1. Ba₃Sr₉Mn₃W (space group P1): ML-r2SCAN enthalpy of formation 0.14 eV/atom
2. Mg₉Mo₁₂(OH)₂S₂₄I₄N₁₂ (space group P3): ML-HSE06 estimated VBM–CBM gap 1.48 eV
3. CaY₂HfSe₆ (space group Imma): ML-HSE06 optical dielectric constant 6.33
4. SrBe₆ON₄ (space group C2/c): ML-r2SCAN optical dielectric constant 4.18
5. RbLiCe₂NpBr₁₁Cl (space group P4/n): ML-r2SCAN+U+rVV10 effective mass of electrons 33 mₑ
6. TlAuO₂ (space group Imma), (011) slab: an ML model of the study of adsorption in HSE06+D4 (starting from r2SCAN's structures) ΔE_S* (HSE06+D4) 0.10 eV
7. PbO (space group Fm-3m), (210) slab, from the bulk band edges: ML-r2SCAN+U VBM depth below vacuum 4.41 eV
8. NaScC (space group F-43m), (110) surface: ML-r2SCAN VBM depth below vacuum 2.73 eV